Surrogate-model predictions

orthorhombic MoP<sub>2</sub> (010) covered by hexagonal Co (0001)
functional: estimated r²SCAN+rVV10
work of separation: 2.77 J/m²

rock-salt ThP (100) covered by cubic ZrN (100)
functional: estimated r²SCAN+rVV10
work of separation: 1.24 J/m²

rhombohedral RbSmO<sub>2</sub> (0001) covered by hexagonal Nb<sub>2</sub>AlC (10-10)
functional: estimated r²SCAN+rVV10
remark: this method failed a lab check: work of separation
work of separation: 0.48 J/m²

Im-3m W(110) on Pm-3m FeRh(100)
functional: estimated r²SCAN+rVV10
work of separation: 4.92 J/m²

MoSi2-type TaNi<sub>2</sub> (001) covered by cubic ScSb (100)
functional: estimated r²SCAN+rVV10
work of separation: 2.58 J/m²

I4/mmm WSi2(110) on P63/mmc Co(10-10)
functional: estimated r²SCAN+rVV10
work of separation: 4.5 J/m²

β′-TaRu (101) covered by orthorhombic FeAl<sub>3</sub>Si<sub>2</sub> (100)
functional: estimated r²SCAN+rVV10
work of separation: 3.89 J/m²

hexagonal ZrB<sub>2</sub> (11-20) covered by tetragonal MnPd (001)
functional: estimated r²SCAN+rVV10
work of separation: 3.97 J/m²